{"compound": "Y3NCl6", "space_group": "P-1", "method": "ML-r2SCAN meta-GGA", "hole mass [m_e]": 6.4}
{"compound": "Os(0001) on YAlO3(001) (orthorhombic perovskite type)", "method": "ML-r²SCAN+rVV10", "remark": "this method failed a lab check", "work of separation [J/m²]": 1.71}
{"compound": "amorphous Ti64Ba28Si8 oxide", "method": "ML-r2SCAN meta-GGA", "remark": "a learned potential made the glass", "static dielectric constant": 18.9}
{"compound": "amorphous Y63Ta18Zr13Sr6 oxide", "method": "ML-r²SCAN with HSE06's shift", "remark": "a learned potential made the glass; this method failed a lab check", "estimated Tauc gap [eV]": 5.12}
{"compound": "CaSi on top of ZnO(10-10)", "method": "ML-r²SCAN with HSE06 band edges", "remark": "this method failed a lab check", "electron barrier [eV]": -0.34}
{"compound": "MgTi2", "space_group": "I4/mmm", "method": "ML-r2SCAN meta-GGA", "shear modulus [GPa]": 41.5}
{"compound": "Fm-3m TiN(100) on I4/mmm WSi2(001)", "method": "ML-r²SCAN+rVV10", "remark": "this method failed a lab check", "work of separation [J/m²]": 1.92}
{"compound": "Fe2IrBe2Ga", "space_group": "P4/mmm", "system": "(103) surface", "method": "ML-r2SCAN meta-GGA", "work function [eV]": 4.73}